Surrogate-model predictions

Task: estimate the ML-HSE06 result for a manganese–iron defect pair (Mn_B–Fe_i) in h-BN.
Answer: binding energy (positive if they attract) (Mn_B(0) + Fe_i(+1) → Mn_B–Fe_i(+1)) 1.83 eV

Q: What does ML-estimated HSE06 give for a tungsten–iron defect pair (W_Hf–Fe_i) in ferroelectric orthorhombic HfO2?
A: The binding energy (positive if they attract) (W_Hf(-2) + Fe_i(0) → W_Hf–Fe_i(-2)) is 0.98 eV.

Task: estimate the ML-HSE06 result for a lithium–oxygen defect pair (Li_Ga–O_i) in beta-Ga2O3 [#12].
Answer: binding energy (positive if they attract) (Fermi level at the conduction band's bottom) -1.02 eV

Q: What does ML-estimated HSE06 give for a fluorine–hydrogen defect pair (F_Te–H_i) in CdTe?
A: The binding energy (positive if they attract) (F_Te(+1) + H_i(+1) → F_Te–H_i(+2)) is 0.44 eV.

Task: estimate the estimated HSE06 result for a nitrogen–sodium defect pair (N_C–Na_i) in diamond (C).
Answer: binding energy (positive if they attract) (N_C(+1) + Na_i(+1) → N_C–Na_i(+2)) -1.13 eV

Q: What does ML-estimated HSE06 give for Sb on Ga's site next to a vacancy of Zn in InGaZnO4 [P2/m] (an ordered alloy)?
A: The binding energy (positive if they attract) (between neutral defects) is 5.32 eV.

Q: What does estimated HSE06 give for interstitial Li next to interstitial Ni in zinc-blende SiGe [F-43m] (an ordered alloy)?
A: The binding energy (positive if they attract) (Li_i(+1) + Ni_i(0) → Li_i–Ni_i(+1)) is 0.14 eV.

Task: estimate the ML-predicted HSE06 result for a zinc–nitrogen defect pair (Zn_Al–N_i) in AlN.
Answer: binding energy (positive if they attract) (Zn_Al(-1) + N_i(-3) → Zn_Al–N_i(-4)) -1.28 eV

Task: estimate the surrogate HSE06 result for Ca on Zr's site next to K on Hf's site in HfZrO4 [Pc] (an ordered alloy).
Answer: binding energy (positive if they attract) (Ca_Zr(0) + K_Hf(+2) → Ca_Zr–K_Hf(+2)) 1.1 eV

Task: estimate the ML-HSE06 result for a carbon–copper defect pair (C_i–Cu_i) in 4H-SiC.
Answer: binding energy (positive if they attract) (C_i(+2) + Cu_i(+1) → C_i–Cu_i(+3)) -0.56 eV

Q: What does ML-predicted HSE06 give for a fluorine–sulfur defect pair (F_O–S_O) in low quartz (SiO2)?
A: The binding energy (positive if they attract) (between neutral defects) is 0.53 eV.

Task: estimate the ML-estimated HSE06 result for a rhenium–strontium defect pair (Re_In–Sr_Ga) in CuAu-I ordered InGaAs2 [#115] (an ordered alloy).
Answer: binding energy (positive if they attract) (Re_In(+2) + Sr_Ga(-1) → Re_In–Sr_Ga(+1)) 0.66 eV

Q: What does ML-predicted HSE06 give for P on Si's site next to W on Si's site in HfSiO4 [I41/amd]?
A: The binding energy (positive if they attract) (between neutral defects) is 1 eV.

Task: estimate the ML-predicted HSE06 result for a titanium–zinc defect pair (Ti_Y–Zn_Y) in C-type Y2O3.
Answer: binding energy (positive if they attract) (Ti_Y(+1) + Zn_Y(+1) → Ti_Y–Zn_Y(+2)) 0.42 eV

Q: What does surrogate HSE06 give for a magnesium–antimony defect pair (Mg_Si–Sb_Si) in Si?
A: The binding energy (positive if they attract) (Mg_Si(-2) + Sb_Si(+1) → Mg_Si–Sb_Si(-1)) is 1.19 eV.

Q: What does ML-predicted HSE06 give for an iron–silicon defect pair (Fe_Ga–Si_Ga) in GaAs?
A: The binding energy (positive if they attract) (between neutral defects) is 1.2 eV.